ML-r²SCAN predicts that Ag3SrGe (space group I4mm, #107) has a highest plasma frequency of 4.38 eV.

ML-r²SCAN predicts that CuIr2Zn3Y3 (space group P-62m, #189) has a highest plasma frequency of 4.65 eV.

ML-r²SCAN gives InScGe (space group P4/nmm, #129) a highest plasma frequency of 4.38 eV.

ML-r2SCAN+rVV10 predicts that Tl3Na3Ba2Te6 (space group I4/mmm, #139) has a highest plasma frequency of 3.01 eV.

ML-r²SCAN predicts that GaRh2LaAs (space group P4/nmm, #129) has a highest plasma frequency of 4.12 eV.

ML-r²SCAN gives Ni2ScY2 (space group Immm, #71) a highest plasma frequency of 3.70 eV.

ML-r²SCAN predicts that Pd3TiU2Ba3 (space group Pmn2_1, #31) has a highest plasma frequency of 1.91 eV.

ML-r²SCAN gives Pt7Ir6Co6Nb7 (space group R-3m, #166) a highest plasma frequency of 2.52 eV.

ML-r²SCAN predicts that Zn5SiSn2Os2Rh4 (space group R3) has a highest plasma frequency of 3.44 eV.

ML-r²SCAN gives Al2Ni4Ho (space group P4_2/mnm, #136) a highest plasma frequency of 4.47 eV.

ML-r²SCAN predicts that IrY2 (space group Pnma, #62) has a highest plasma frequency of 2.99 eV.

ML-r²SCAN predicts that CoRu2Zn4 (space group R-3m) has a highest plasma frequency of 4.24 eV.

ML-r²SCAN predicts that V2Rh9Nb (space group P4/mmm, #123) has a highest plasma frequency of 5.37 eV.

ML-r²SCAN gives La2AgIn2 (space group C2/m) a highest plasma frequency of 2.63 eV.

ML-r2SCAN+rVV10 gives TaZr4MgTe11 (space group P2/m, #10) a highest plasma frequency of 2.80 eV.

ML-r²SCAN predicts that Ga5CoHf6 (space group Cmmm, #65) has a highest plasma frequency of 2.79 eV.

ML-r2SCAN+rVV10 gives Ir2Nb3Se10 (space group P-1, #2) a highest plasma frequency of 2.25 eV.

ML-r²SCAN predicts that Au3RhLa2 (space group Pmm2, #25) has a highest plasma frequency of 3.88 eV.

ML-r²SCAN gives Rh2AuP (space group P4/mmm, #123) a highest plasma frequency of 5.26 eV.

ML-r²SCAN gives Nb3Mo4Ti (space group Pmmm, #47) a highest plasma frequency of 7.53 eV.

ML-r²SCAN gives Mg3Zn4 (space group Immm, #71) a highest plasma frequency of 8.84 eV.

ML-r²SCAN predicts that MoGaZn2 (space group P4/mmm) has a highest plasma frequency of 5.20 eV.

ML-r2SCAN+rVV10 gives PdSr3As (space group P2_1/m, #11) a highest plasma frequency of 2.36 eV.

ML-r²SCAN predicts that YCo6Sn6 (space group P6/mmm) has a highest plasma frequency of 2.36 eV.

ML-r²SCAN gives CuYTi4 (space group P4/mmm, #123) a highest plasma frequency of 3.20 eV.

ML-r²SCAN predicts that La6SbAs3P2 (space group C2/m, #12) has a highest plasma frequency of 0.61 eV.

ML-r²SCAN gives InAg2Sr (space group P6_3/mmc, #194) a highest plasma frequency of 6.42 eV.

ML-r²SCAN predicts that WRe4Al2Nb5 (space group Pmm2, #25) has a highest plasma frequency of 3.57 eV.

ML-r²SCAN gives Pd6GaBi2 (space group P-62m) a highest plasma frequency of 4.13 eV.

ML-r²SCAN gives Cr3Ag5 (space group Cmcm, #63) a highest plasma frequency of 4.21 eV.

ML-r²SCAN gives ZnCu2Sr (space group R-3m, #166) a highest plasma frequency of 7.04 eV.

ML-r²SCAN gives SrLu4S5 (space group C2/m) a highest plasma frequency of 4.94 eV.